Approximate values from a learned model (not calculations)

When an amorphous SiO$_2$/HfO$_2$ gate stack with 50% Al–50% V oxide dipole layer is calculated with ML-r2SCAN meta-GGA (remark: a learned potential made the glass; this method failed a lab check; the HfO2 is largely crystalline), the threshold voltage shift ΔV$_{th}$ is 0.029 V.
We ran ML-r2SCAN meta-GGA on an amorphous SiO$_2$/HfO$_2$ gate stack with 75% Sc–25% Te oxide dipole layer (remark: a learned potential made the glass; this method failed a lab check; the HfO2 is largely crystalline) and found that its threshold voltage shift ΔV$_{th}$ is -0.282 V.
We ran ML-r2SCAN meta-GGA on amorphous SiO2/HfO2 with an oxide layer of 75% Ga and 25% Sc (remark: a learned potential made the glass; this method failed a lab check; the HfO2 is largely crystalline) and found that its threshold voltage shift ΔV$_{th}$ is 0.048 V.
We ran ML-r2SCAN meta-GGA on amorphous SiO2/HfO2 with an oxide layer of 75% Mo and 25% Ba (remark: a learned potential made the glass; this method failed a lab check; the HfO2 is largely crystalline) and found that its threshold voltage shift ΔV$_{th}$ is -0.675 V.
We ran ML-r2SCAN meta-GGA on an amorphous SiO$_2$/HfO$_2$ gate stack with 50% Sn–50% Ho oxide dipole layer (remark: a learned potential made the glass; this method failed a lab check; the HfO2 is largely crystalline) and found that its threshold voltage shift ΔV$_{th}$ is -0.177 V.
We ran ML-r2SCAN meta-GGA on an amorphous SiO$_2$/HfO$_2$ gate stack with 50% Po–50% Y oxide dipole layer (remark: a learned potential made the glass; this method failed a lab check; the HfO2 is largely crystalline) and found that its threshold voltage shift ΔV$_{th}$ is -0.736 V.
When the a-SiO$_2$/tantalum oxide/a-HfO$_2$ heterostructure with an interlayer cation sheet density of 3.6×10¹⁴ cm⁻² is calculated with ML-r2SCAN meta-GGA (remark: a learned potential made the glass; this method failed a lab check; the HfO2 is largely crystalline), the threshold voltage shift ΔV$_{th}$ is -0.220 V.
We ran ML-r2SCAN meta-GGA on an amorphous SiO$_2$/HfO$_2$ gate stack with 75% P–25% Nb oxide dipole layer (remark: a learned potential made the glass; this method failed a lab check; the HfO2 is largely crystalline) and found that its threshold voltage shift ΔV$_{th}$ is -0.473 V.
When an amorphous SiO$_2$/HfO$_2$ gate stack with 75% C–25% Ce oxide dipole layer is calculated with ML-r2SCAN meta-GGA (remark: a learned potential made the glass; this method failed a lab check; the HfO2 is largely crystalline), the threshold voltage shift ΔV$_{th}$ is -0.655 V.
We ran ML-r2SCAN meta-GGA on an amorphous SiO$_2$/HfO$_2$ gate stack with 50% Eu–50% La oxide dipole layer (remark: a learned potential made the glass; this method failed a lab check; the HfO2 is largely crystalline) and found that its threshold voltage shift ΔV$_{th}$ is -0.547 V.
When amorphous SiO2/HfO2 with an oxide layer of Al is calculated with ML-r2SCAN meta-GGA (remark: a learned potential made the glass; this method failed a lab check; the HfO2 is largely crystalline), the threshold voltage shift ΔV$_{th}$ is 0.200 V.
We ran ML-r2SCAN meta-GGA on an amorphous SiO$_2$/HfO$_2$ gate stack with 75% Pr–25% Mo oxide dipole layer (remark: a learned potential made the glass; this method failed a lab check; the HfO2 is largely crystalline) and found that its threshold voltage shift ΔV$_{th}$ is -0.475 V.
When amorphous SiO2/HfO2 with an oxide layer of 75% Dy and 25% In is calculated with ML-r2SCAN meta-GGA (remark: a learned potential made the glass; this method failed a lab check; the HfO2 is largely crystalline), the threshold voltage shift ΔV$_{th}$ is -0.316 V.
We ran ML-r2SCAN meta-GGA on the a-SiO$_2$/a-HfO$_2$ heterostructure with a ternary oxide interlayer of 50 cation% Lu and 50 cation% La at a cation sheet density of 3.6×10¹⁴ cm⁻² (remark: a learned potential made the glass; this method failed a lab check; the HfO2 is largely crystalline) and found that its threshold voltage shift ΔV$_{th}$ is -0.449 V.
When an amorphous SiO$_2$/HfO$_2$ gate stack with 75% Ge–25% Nb oxide dipole layer is calculated with ML-r2SCAN meta-GGA (remark: a learned potential made the glass; this method failed a lab check; the HfO2 is largely crystalline), the threshold voltage shift ΔV$_{th}$ is -0.105 V.
When an amorphous SiO$_2$/HfO$_2$ gate stack with 50% Mo–50% Tm oxide dipole layer is calculated with ML-r2SCAN meta-GGA (remark: a learned potential made the glass; this method failed a lab check; the HfO2 is largely crystalline), the threshold voltage shift ΔV$_{th}$ is -0.130 V.